Values estimated by a neural network for real and hypothetical materials (not calculations).

## BaSnO₃/KNbO₃ heterojunction grown on YScO₃(001)
an ML model of a dielectric-dependent hybrid + spin-orbit coupling results
remark: this method failed a lab check
electron barrier from the first layer into the second layer: -0.3 eV

## NaTa₀.₂₅Sb₀.₇₅O₃/Ba₀.₅Pb₀.₅Sn₀.₂₅Ti₀.₇₅O₃ heterojunction grown on Ca₀.₅Pb₀.₅Zr₀.₅Ge₀.₅O₃(001)
an ML model of a dielectric-dependent hybrid + spin-orbit coupling results
remark: this method failed a lab check
electron barrier from the first layer into the second layer: 0.1 eV

## β-In0.25Ga1.75O3/β-AlIn0.5Ga0.5O3 on β-Al0.5In0.25Ga1.25O3(001)
an ML model of a dielectric-dependent hybrid + spin-orbit coupling results
remark: this method failed a lab check
electron barrier from the first layer into the second layer: 0.3 eV

## La0.5Bi0.5LuO3/Sr0.5Pb0.5ZrO3 on PbHfO3(001)
an ML model of a dielectric-dependent hybrid + spin-orbit coupling results
remark: this method failed a lab check
electron barrier from the first layer into the second layer: 0.4 eV

## β-Al₀.₅In₀.₂₅Ga₁.₂₅O₃/β-Al₁.₅In₀.₂₅Ga₀.₂₅O₃ heterojunction grown on β-Al₁.₂₅Ga₀.₇₅O₃(001)
an ML model of a dielectric-dependent hybrid + spin-orbit coupling results
remark: this method failed a lab check
electron barrier from the first layer into the second layer: 0.7 eV

## SrTiO₃/Ba₀.₅Sr₀.₅ZrO₃ heterojunction grown on KSbO₃(001)
an ML model of a dielectric-dependent hybrid + spin-orbit coupling results
remark: this method failed a lab check
electron barrier from the first layer into the second layer: 1.4 eV

## La₀.₅Bi₀.₅InO₃/SrZr₀.₇₅Sn₀.₂₅O₃ heterojunction grown on BaZr₀.₅Sn₀.₅O₃(001)
an ML model of a dielectric-dependent hybrid + spin-orbit coupling results
remark: this method failed a lab check
electron barrier from the first layer into the second layer: 1.1 eV

## BiInO₃/LaLuO₃ heterojunction grown on YInO₃(001)
an ML model of a dielectric-dependent hybrid + spin-orbit coupling results
remark: this method failed a lab check
electron barrier from the first layer into the second layer: 2.7 eV